TiHf<sub>12</sub>O<sub>7</sub>(4-1-32) surface in R-3 by ML-DFT-r2SCAN -> WF 3.52 eV